## Zr (P63/mmc), hafnium dissolved at low concentration
ML-r²SCAN results
solution energy E_sol (elemental solute reference): 0.1 eV